Estimates for ideal, clean interfaces

{"compound": "P-6m2 TaN(10-10)/Cmcm HfGe2(021) stack", "method": "ML-estimated r2SCAN+rVV10", "work of separation [J/m²]": 1.01}
{"compound": "Pbcn Mo2C(111) on I4/mmm NbPd3(101)", "method": "ML-estimated r2SCAN+rVV10", "work of separation [J/m²]": 4.9}
{"compound": "I4/mmm In(101) on Cccm SrGa2Te4(010)", "method": "ML-estimated r2SCAN+rVV10", "remark": "this method failed a lab check: work of separation", "work of separation [J/m²]": 0.44}
{"compound": "Fm-3m RbF(100) on R-3m TlBiS2(01-12)", "method": "ML-estimated r2SCAN+rVV10", "work of separation [J/m²]": 0.22}
{"compound": "Cmcm NiB(010) on P-3m1 Ta2C(01-11)", "method": "ML-estimated r2SCAN+rVV10", "work of separation [J/m²]": 3.83}
{"compound": "F-43m NiMnSb(110) on Fm-3m CaS(100)", "method": "ML-estimated r2SCAN+rVV10", "remark": "this method failed a lab check: work of separation", "work of separation [J/m²]": 0.8}
{"compound": "I4/mcm Hf2Si(101)/Pnma BaH2(001) stack", "method": "ML-estimated r2SCAN+rVV10", "remark": "this method failed a lab check: work of separation", "work of separation [J/m²]": 1.38}
{"compound": "Bi(0001)/BaO-terminated BaSnO3(001) interface", "method": "ML-estimated r2SCAN+rVV10", "remark": "this method failed a lab check: a work of adhesion's change between two substrates", "work of separation [J/m²]": 0.36}